| Crystal | Symmetry | System | Theory | Work function φ [eV] |
|---|---|---|---|---|
| Fe2Si | Pnma | (112) surface | ML-DFT-r2SCAN | 4.66 |
| NbAg₃ | #194 | (101̄3) slab | ML-r²SCAN+rVV10 | 4.43 |
| CaFe₂C₂ | #70 | (010) slab | ML-DFT-r2SCAN | 3.51 |
| PtMnSe₂ | #164 | (0001) slab | ML-DFT-r2SCAN | 5.27 |